Machine-learning estimates for materials that may not exist

With ML-HSE06 hybrid DFT, we obtain for YTiSnPt2Au6 (P4mm) a predicted energy band gap of 0.00 eV.
With ML-HSE06 hybrid DFT, we obtain for Ni7PtSi8 (P-1) a predicted energy band gap of 0.00 eV.
Calculations on BaMgVN3 (Cmcm) with ML-r2SCAN meta-GGA yield a predicted energy band gap of 1.08 eV.
Calculations on PdCu2GeP4 (P21) with ML-r²SCAN+rVV10 yield a formation energy from the elements of -0.16 eV atom⁻¹.